Surrogate-model predictions

We ran ML-HSE06 on Al on the Zr site neighboring Ba on the Zr site (AlZr–BaZr) in monoclinic ZrO2 and found that its binding energy (positive if they attract) (Al_Zr(0) + Ba_Zr(0) → Al_Zr–Ba_Zr(0)) is 1.89 eV.

When Al on the Si site neighboring Pd on the C site (AlSi–PdC) in 4H-SiC is calculated with ML-HSE06, the binding energy (positive if they attract) (Fermi level at the valence band's top) is 1.91 eV.

When Cu on the Hf site neighboring Sr on the Hf site (CuHf–SrHf) in monoclinic HfO2 is calculated with ML-HSE06, the binding energy (positive if they attract) (Cu_Hf(-1) + Sr_Hf(-1) → Cu_Hf–Sr_Hf(-2)) is 1.37 eV.

When interstitial Na next to interstitial Ni in diamond cubic Si (Fd-3m) is calculated with ML-estimated HSE06, the binding energy (positive if they attract) (Na_i(+1) + Ni_i(0) → Na_i–Ni_i(+1)) is 0.06 eV.

We ran ML-predicted HSE06 on Te on the O site neighboring an interstitial Cu atom (Te_O–Cu_i) in quartz (SiO2) (P3221) and found that its binding energy (positive if they attract) (Te_O(0) + Cu_i(+1) → Te_O–Cu_i(+1)) is 0.77 eV.

When Be on the Zr site neighboring Sn on the Si site (BeZr–SnSi) in zircon-type ZrSiO4 is calculated with estimated HSE06, the binding energy (positive if they attract) (Be_Zr(+1) + Sn_Si(0) → Be_Zr–Sn_Si(+1)) is 1.05 eV.

When Be on the Al site neighboring C on the Al site (BeAl–CAl) in alpha-Al2O3 is calculated with ML-estimated HSE06, the binding energy (positive if they attract) (Be_Al(-1) + C_Al(-3) + e⁻ → Be_Al–C_Al(-5)) is -0.29 eV.

We ran ML-predicted HSE06 on La on the W site neighboring Nb on the W site (LaW–NbW) in 2H-WSe2 (P63/mmc) and found that its binding energy (positive if they attract) (La_W(-2) + Nb_W(-1) → La_W–Nb_W(-3)) is -0.77 eV.